# ML estimates for known or invented materials

We ran ML-r2SCAN meta-GGA on orthorhombic Ca2Ga2B4O11(1 1 0) (Pccn) and found that its surface energy is 1.0 J/m^2.
When the VNi2/Si(100) contact is calculated with ML-r2SCAN meta-GGA, the areal energy density of the interface is -0.1 J/m^2.
We ran ML-r²SCAN+rVV10 on glassy (In2O3)0.449(ZnO)0.449(WO3)0.101 (remark: a learned potential made the glass) and found that its E-modulus is 100 GPa.
When glassy Si0.68Y0.32O1.431N0.273 is calculated with ML-r2SCAN meta-GGA (remark: a learned potential made the glass), the per-atom formation energy is -2.9 eV per atom.
We ran ML-r²SCAN+U on cubic NaFeBi4O8 (F-43m) and found that its hole effective mass is 4 m_0.
We ran ML-r2SCAN meta-GGA on rhombohedral La12Sn3TcO24 (R-3) and found that its conduction-band effective mass is 15 m_0.
When monoclinic BaCo(SeO4)2 (Cm) is calculated with ML-r²SCAN+U (remark: without LO-TO splitting), the ω_max(Γ) is 914 cm-1.
We ran ML-HSE06 hybrid DFT on monoclinic C14H12AtMoO4 (C2) and found that its estimated band gap is 2.7 eV.